Predictions of a model fitted to DFT (not calculations)

Calculations on MgZn2Se3 (Imm2) with ML-DD-RSH-CAM with spin-orbit coupling yield a predicted band gap of 3.3 eV.
With ML-hybrid DFT (HSE06), we obtain for BiCl2DyS2 (P4mm) (remark: 4f levels left out) a predicted band gap of 2.2 eV.
With ML-hybrid DFT (HSE06), we obtain for Cs3KS6Sb6Se3Si4 (P-1) a predicted band gap of 2.1 eV.
Calculations on Li5H9C5Br13N8 (P-1) with ML-hybrid DFT (HSE06) yield a predicted band gap of 2.4 eV.
Calculations on FrH4Rb3 (I4/mmm) with ML-hybrid DFT (HSE06) yield a predicted band gap of 3.2 eV.
With ML-hybrid DFT (HSE06), we obtain for Cs2Ra(SeO4)2·6H2O (P2_1/c) a predicted band gap of 6.2 eV.
With ML-HSE06+D3, we obtain for Be2CaO3 (Pnma) a predicted band gap of 6.6 eV.
With ML-hybrid DFT (HSE06), we obtain for Ca3TaCu2O5F7 (P3) a predicted band gap of 2.6 eV.
With ML-hybrid DFT (HSE06), we obtain for BeIn (R-3m) a predicted band gap of 0.0 eV.
Calculations on O14Si4SrTa2 (P2_1) with ML-hybrid DFT (HSE06) yield a predicted band gap of 5.9 eV.
With ML-hybrid DFT (HSE06), we obtain for B2CdHg3In2O10 (P2_1/c) a predicted band gap of 2.3 eV.
With ML-hybrid DFT (HSE06), we obtain for In2NpCl6 (P42/mnm) a predicted band gap of 2.0 eV.
Calculations on MgRu2Se5 (Pca2_1) with ML-G0W0 with spin-orbit coupling yield a predicted band gap of 0.9 eV.
With ML-hybrid DFT (HSE06), we obtain for Ga16H23NO8 (P1) a predicted band gap of 3.7 eV.
With ML-hybrid DFT (HSE06), we obtain for Au3P10Pt3Rb3 (Cmce) a predicted band gap of 1.0 eV.
With ML-hybrid DFT (HSE06), we obtain for Al2Te20V5W3 (Pmn2_1) a predicted band gap of 0.2 eV.